These calculated values have been blurred a little, so none is exact

zinc-blende ZnTe, substitutional Ti on the Zn sublattice diffusing with a Zn vacancy in charge state 0 | approximate r2SCAN | migration barrier (in all three dimensions): 1.11 eV
Al2O3 (space group C2/m), vacancy-mediated Ge diffusion, θ-phase, on Al's site, paired with a vacancy of Al, charge -2 | approximate r2SCAN | migration energy (along [0 1 0]): 2.94 eV
AlN, -3 state of B_Al + V_Al complex, wurtzite | approximate r2SCAN | migration energy (within the (0 0 1) plane): 2.3 eV
Ta (space group Im-3m), vacancy-mediated molybdenum diffusion, bcc, on Ta's site, paired with a vacancy of Ta | approximate r2SCAN | energy barrier for diffusion (excluding formation) (in all three dimensions): 0.97 eV
ZnSe, interstitially diffusing Cu, q = +1, zinc-blende | approximate r2SCAN | diffusion barrier (in all three dimensions): 0.19 eV
La2O3 (space group P-3m1), K(i)(+1), hexagonal | approximate HSE06 | migration barrier (within the (0 0 1) plane): 1.17 eV
TiO2 (space group P42/mnm), vacancy-mediated tin diffusion, rutile, on Ti's site, paired with a vacancy of Ti, charge -4 | approximate HSE06 | migration enthalpy (along [0 0 1]): 2.25 eV
MoS2 (space group P63/mmc), mobile interstitial Sn, q = +2, bulk 2H | approximate HSE06 (remark: r2SCAN's barrier changed by -0.30 eV from the smaller supercell to the larger, so it may not be converged in the cell's size) | energy barrier for diffusion (excluding formation) (within the (0 0 1) plane): 2.01 eV
Si2N2O, As(i)(+1), orthorhombic | approximate HSE06 (remark: At the highest saddle the closed shell isn't the lowest electronic state; If the spin changes on the way, to 2 unpaired electrons, the barrier in r2SCAN could be as low as 0.53 eV; If the spin changes on the way, to 2 unpaired electrons, the barrier in HSE06 could be as low as 0.58 eV) | long-range migration barrier (along [0 0 1]): 0.63 eV
SnO2 (space group P42/mnm), interstitial Mo atom [+3], rutile, unpaired electrons: 3 | approximate r2SCAN (remark: At the lowest form or the saddle a carrier is only weakly bound, and spreads over much of the supercell; If the spin changes on the way, to 1 unpaired electrons, the barrier in r2SCAN could be as low as 1.38 eV; If the spin changes on the way, to 1 unpaired electrons, the barrier in HSE06 could be as low as 1.51 eV) | kinetic barrier to long-range diffusion (along [1 0 0]): 1.4 eV
Cu2O, diffusing Co interstitials in the +1 charge state, cuprite, unpaired electrons: 2 | approximate r2SCAN (remark: The search reached its limit of time before it had tried every likely hop, so a lower path is likelier than usual) | energy barrier for diffusion (excluding formation) (in all three dimensions): 0.87 eV
C54 TiSi2, Zr_Ti + V_Ti complex | approximate r2SCAN | long-range migration barrier (in all three dimensions): 3.5 eV
TaC, Ru_Ta bound to a nearest-neighbour Ta vacancy, rock-salt | approximate r2SCAN (remark: The lowest form has the vacancy as far from the guest as the definition allows, so they may repel, and be kept together only by the definition) | migration barrier (in all three dimensions): 4.91 eV
LaAlO3 (space group R-3c), mobile interstitial Ca with charge +2, rhombohedral | approximate r2SCAN | energy barrier for diffusion (excluding formation) (along [1 2 -1]): 0.89 eV
CaF2, substitutional Al on the Ca sublattice diffusing with a Ca vacancy in the -1 charge state, fluorite-type | approximate r2SCAN | migration barrier (in all three dimensions): 1.5 eV
zinc-blende GaAs, Zr_Ga + V_Ga complex in the -2 charge state | approximate r2SCAN | diffusion barrier (in all three dimensions): 2.18 eV